Estimates for ideal, clean interfaces

1. hexagonal TaSi₂(0001)/tetragonal Co₂B(110) interface: ML-estimated r²SCAN+rVV10 ideal work of separation 4.89 J/m2